However they are worded, all statements below give machine-learned estimates of the named method's results, not calculations or measurements. Some random noise has been added.

Using ML-predicted HSE06, we find that the pair stabilization energy (energy saved by combining two neutral defects into a neutral complex) for the N_Te substitutional defect directly beside one C atom in place of a host Te atom in zinc-blende CdTe is -0.4 eV.
Estimated binding energy (cost of moving the two defects far apart, all species neutral) for Bi on the Ge sublattice paired with the B interstitial at nearest-neighbour distance in SiGe, ordered as zinc blende (the real alloy is random) (ML-predicted HSE06): 0.55 eV.
Q: What is the ML-predicted r2SCAN interfacial work of separation for TiAl(101) bonded to X1 oxyorthosilicate-type La2SiO5(-101) with Cl at a coverage of 1/3 ML in between (remark: not checked against measurements)? A: 0.01 J/m2.
Q: What is the ML-predicted r2SCAN segregation energy (best interface site versus semiconductor bulk, negative values favour pile-up) for Se at a site normally held by Si at the interface that Si(111) forms with TiCu2Al (remark: an idealized interface)? A: -2.42 eV.
For the F_i defect adjacent to an extra H atom between lattice sites in fluorite CeO2, the binding energy (neutral pair relative to its separate neutral parts, positive if bound) at the ML-predicted HSE06 level of theory is 3.07 eV.
For reference, the ML-predicted HSE06 pair binding energy for one Re atom in place of a host Si atom in the first coordination shell of one S atom in place of a host Ge atom in SiGe, ordered as zinc blende (the real alloy is random) (remark: all defects neutral) is 2.33 eV.
ML-predicted r2SCAN | interstitial Au at the buried interface of amorphous Tb2O3-covered Si(001) (remark: an idealized interface; a learned potential made the glass) | bulk-to-interface segregation energy | -3.1 eV
When LaRh2 on Ge(110) with Ga at a site normally held by Ge at the interface (remark: an idealized interface) is treated with ML-predicted r2SCAN, the segregation energy (negative when the best interface site is more stable than a site inside the semiconductor) is about -0.19 eV.
For the complex formed when an extra Pt atom between lattice sites joins a vacancy decorated with three Bi on adjacent substitutional sites in silicon (remark: all defects neutral), ML-predicted HSE06 gives the interstitial trapping energy as 1.3 eV.
The value we adopt for the ML-predicted HSE06 trapping energy (energy released when the neutral cluster binds one more neutral interstitial) of an extra Fe atom between lattice sites trapped by a dopant-vacancy complex of composition Sb4V in germanium is about 2.0 eV.
For the nearest-neighbour pair of W on the Si sublattice and the Mo interstitial in Si (Fd-3m), we find the ML-predicted HSE06 neutral-state binding energy to be 2.17 eV.
The table lists the ML-predicted r2SCAN relaxed work of separation for Pt(111) on ZrO2(001) (baddeleyite structure) with 0.87 ML of Mg between them (remark: not checked against measurements) as 1.35 J/m².
Method: ML-predicted HSE06; property: defect-pair binding energy (all species neutral, positive for attraction); structure: the Co_i defect next to the Fe_i defect in wurtzite BeO; value: 0.59 eV.
With ML-predicted r2SCAN+rVV10, the relaxed work of separation (cost per unit area of detaching the film, with the impurity on the more favourable face) for a layer of In(101) on a substrate of FeB-type HfSi(111) with 5.2 atoms/nm² of H sandwiched between them (remark: this method has passed no lab check, and failed one on pairs that react) is 1.3 J/m2.
Method: ML-predicted r2SCAN; property: interfacial dopant segregation energy; structure: an interface between TaB2 (AlB2 type) and Si(110) containing an extra Au atom between lattice sites (remark: an idealized interface); value: -2.9 eV.
If ML-predicted r2SCAN+rVV10 is used for Bi(0001) on anti-anatase-type Mo2N(100) with 11.2 atoms/nm² of C trapped beneath the film (remark: this method has passed no lab check, and failed one on pairs that react), the resulting work of adhesion (energy per area to part the interface into relaxed surfaces, leaving the impurity where the energy is lower) is 0.5 J/m².
The predicted interface segregation energy for the Ti3Pt5/Si(111) heterointerface hosting substitutional Sb (remark: an idealized interface), using ML-predicted r2SCAN, is -0.76 eV.
